compound & symmetry & system & method & remark & result \\
\hline
BiSc6Te4 & Cmcm, no. 63 & (130) slab & ML-DFT-r2SCAN & - & work function Φ 3.3 eV \\
FeRu3Si4 & R3 & (11-20) surface & ML-DFT-r2SCAN & - & work function Φ 5.0 eV \\
CaGd2Ge4O12 & Pbca, no. 61 & - & ML-DFT-r2SCAN & without LO-TO splitting & highest Γ-point phonon frequency 903 cm^-1 \\
Pm-3m HfRu(100) on P-3m1 BaMg2P2(10-11) & - & - & ML-r2SCAN+rVV10 with HSE06 band edges & this method failed a lab check & n-type Schottky barrier 0.2 eV \\
Be2Ge2As3P & C2, no. 5 & vanadium atom occupying a Ge lattice site & ML-DFT-HSE06 & further charges may be stable & (+1/0) CTL above the VBM 0.0 eV \\
BaV3O8 & Cm, no. 8 & one vanadium and one barium atom with their lattice sites swapped, charge: 0 & ML-DFT-r2SCAN & - & antisite pair formation energy (nearby sites) 4.3 eV \\
KTeF5 & Pnma, no. 62 & - & ML-DFT-HSE06 & - & electronic contribution to the dielectric constant 2.1 \\
NbS3 & P-1, no. 2 & F_S defect, at the chemical potential limit most favorable to the defect & ML-r2SCAN+rVV10 with HSE06 band edges & further charges may be stable & formation energy (EF = Eg/2) 1.0 eV \\
ThFe2GaC & Cmcm, no. 63 & - & ML-DFT-r2SCAN & - & formation energy -0.3 eV atom⁻¹ \\
1L phosphorene/NbS2 & - & - & ML-r2SCAN+rVV10 with HSE06 band edges & this method failed a lab check & n-type Schottky barrier 1.3 eV \\
CaGe deposited on c-BN(001) & - & - & ML-r2SCAN with HSE06 band edges & this method failed a lab check & n-type Schottky barrier 2.9 eV \\
junction between HgCdS (50% Hg) and Hg0.0625Mg0.9375S0.8125Te0.1875 (substrate: ZnSe0.5625Te0.4375(001)) & - & - & ML-HSE06 with spin–orbit coupling & this method failed a lab check & VBO (Hg0.5Cd0.5S relative to Hg0.0625Mg0.9375S0.8125Te0.1875) 0.2 eV \\